Surrogate-model predictions

## Ti$_3$O(10$\bar{1}$0)/Hf$_2$Ge(112)
estimated r2SCAN+rVV10 results
work of separation: 3.8 J/m2

## molybdenum disilicide-type molybdenum disilicide (101)–cobalt(0001) interface
estimated r2SCAN+rVV10 results
remark: this method has passed no lab check, and failed one on pairs that react
work of separation: 4.17 J/m2

## rock salt-type lithium fluoride (110)–calcium(001) interface
estimated r2SCAN+rVV10 results
remark: this method failed a lab check: a work of adhesion's change between two substrates
work of separation: 0.58 J/m2

## Pm-3m HoHg(111) on Im-3m Li(110)
estimated r2SCAN+rVV10 results
work of separation: 1.59 J/m2

## I41md NbAs(001) on Fm-3m HoS(100)
estimated r2SCAN+rVV10 results
work of separation: 2.33 J/m2

## vanadium monoboride (111)/vanadium aluminum carbide (0001)
estimated r2SCAN+rVV10 results
work of separation: 5.81 J/m2

## Ca$_2$PI(0001)/PdP$_2$O$_6$(210)
estimated r2SCAN+rVV10 results
work of separation: 1.54 J/m2

## Pbcn FeAl3Si2(100) on Cmcm ZrSi2(001)
estimated r2SCAN+rVV10 results
work of separation: 2.24 J/m2